Approximate values: calculated results with some random noise added.

According to approximate DFT-HSE06, the segregation energy from bulk InP for Be substituting for Ga or In at the In0.5Ga0.5As/InP(001) interface (1.43×10¹⁴/cm²) equals about -0.3 eV.
Checked the approximate DFT-r2SCAN segregation energy from bulk GaN for the AlN/GaN(0001) heterojunction with an interfacial O_N defect (0.71×10¹⁴/cm²) and got 0.27 eV.
Evaluating the segregation energy from bulk Si for the Si0.75Ge0.25/Si(110) heterojunction with In on an interfacial Ge or Si site (1.19×10¹⁴/cm²) (remark: the alloy is an ordered stand-in) with approximate DFT-HSE06 gives -0.13 eV.
According to approximate DFT-r2SCAN, the segregation energy from bulk GaN for the Al0.25Ga0.75N/GaN(0001) heterojunction with an interfacial Sb_N defect (0.71×10¹⁴/cm²) equals about -0.1 eV.
The segregation energy from bulk Si that approximate DFT-r2SCAN assigns to the Si0.5Ge0.5/Si(111) heterojunction with F incorporated interstitially at the interface (0.65×10¹⁴/cm²) (remark: the alloy is an ordered stand-in) is 0.0 eV.
The approximate DFT-r2SCAN value of the segregation energy from bulk In0.5Ga0.5As for B substituting for Ga or In at the In0.5Ga0.5As/InP(001) interface (0.72×10¹⁴/cm²) is about -0.25 eV.
In the case of Mg in place of Al or Ga at the interface of AlAs on GaAs(001) (0.78×10¹⁴ per cm²), the segregation energy from bulk GaAs from approximate DFT-r2SCAN is about 0.1 eV.
